Estimates from a network trained on simulations for known or invented materials.

Calculations on trigonal Ba3Ge5Si (space group P31m) with ML-r2SCAN+rVV10, quasi-harmonic to first order yield a r²SCAN orientation-averaged coefficient of linear thermal expansion at 300 K of 14.2 ppm/°C.
Calculations on Ag2CuBSe4 (space group I-4) with ML-HSE06 hybrid DFT yield an estimated bandgap of 0.00 eV.
Calculations on Tl (0001) on LaAlO3 (11−20) with ML-r2SCAN+rVV10 (remark: this method failed a lab check) yield a work of separation of 0.54 J/m2.
With ML-r2SCAN meta-GGA, we obtain for monoclinic K2RuF6 (potassium ruthenium fluoride) (space group P21/c) a K_0 of 24.3 GPa.
Calculations on a lead vacancy in tetragonal Cs2PbGe (cesium lead germanide) (space group I-4c2) with ML-HSE06 hybrid DFT (remark: further charges may be stable) yield a trap level E_t − E_v (0/-) of 0.97 eV.
Calculations on monoclinic Cd5Zn7S12 (cadmium zinc sulfide) (space group P21) with ML-r2SCANh (remark: without LO-TO splitting) yield a highest Γ-point phonon frequency of 339 cm-1.
With ML-HSE06 hybrid DFT, we obtain for HfBr3 (space group P63/mcm) an estimated bandgap of 0.23 eV.
With ML-HSE06 hybrid DFT, we obtain for tetragonal Sr2SnPd3Sb4 (strontium tin palladium antimonide) (space group P-4m2) an estimated bandgap of 0.00 eV.
Calculations on amorphous Nb2Si2O9 on monolayer MoTe2 with ML-r2SCAN with hybrid band edges (remark: a learned potential made the glass; this method failed a lab check) yield a conduction band discontinuity ΔE_c (positive if higher in Nb2Si2O9) of 0.16 eV.
Calculations on triclinic Mg3Sc2In4Ag6Au9 (space group P1) with ML-r2SCAN meta-GGA yield a Drude plasma frequency of 4.65 eV.
Calculations on the (105) surface of tetragonal V2Mo3H (vanadium molybdenum hydride) (space group I-4m2) with ML-DFT (PBEsol) yield a γ_surf of 3.07 J/m2.
With ML-r2SCAN+rVV10, we obtain for P-3m1 La2O2S (0001) on a C2/m MnPS3 (001) substrate (remark: this method failed a lab check) a work of separation of 0.31 J/m2.